formula & symmetry & functional & remark & result \\
\hline
monoclinic ZnPdCrO₄ (zinc palladium chromium oxide) & C2/c, #15 & ML-hybrid DFT (HSE06) & - & estimated band-gap energy 1.44 eV \\
film of Lu₃Pd on amorphous SiO₂ & - & ML-DFT (r2SCAN) & a learned potential made the glass & rigid work of separation 3.17 J m⁻² \\